Surrogate-model predictions

Al3Sc(111) on B-ended NbB2(0001) (aluminium diboride structure) | ML-predicted r2SCAN+rVV10 (remark: this method has passed no lab check, and failed one on pairs that react) | work of separation W_sep: 3.11 J/m^2